At the ML-r²SCAN+D3 level, non-crystalline germanium-tellurium-selenium-sulfur (38 at.% Ge, 18 at.% Te, 4 at.% Se and 40 at.% S) (remark: a learned potential made the glass) shows a formation energy of -0.15 eV/atom.

According to ML-r2SCAN meta-GGA, V2Na2As2Se in I4/mmm has a bulk modulus of 46.9 GPa.

At the ML-r2SCAN meta-GGA level, BiNb3Ti4 in P4/mmm shows a plasma frequency of 3.02 eV.

According to ML-r²SCAN+U, FeMn2ZnO6 in P1 (at 300 K) has an isotopically pure lattice thermal conductivity of 7.2 W/(m K).

According to ML-HSE06 hybrid DFT, C14H10MgN12S2 in R-3m has an estimated band gap of 3.95 eV.

According to ML-r2SCAN meta-GGA, the (213) surface of Al2TaAg in I4/mmm has a surface energy of 1.77 J/m2.

At the ML-HSE06 hybrid DFT level, Mo2InNiO8 in C2/c shows an estimated band gap of 1.35 eV.

At the ML-HSE06 hybrid DFT level, ordered Sr0.5Ca0.5ZnSn in P-3m1 shows an estimated band gap of 0.00 eV.